Ti2Ni5W2La2Ga16 in R-3m by ML-r2SCAN meta-GGA -> predicted bandgap energy 0.00 eV
Ti2VGa(11-20) in P-6m2 by ML-r2SCAN meta-GGA -> surface energy σ 1.96 J/m²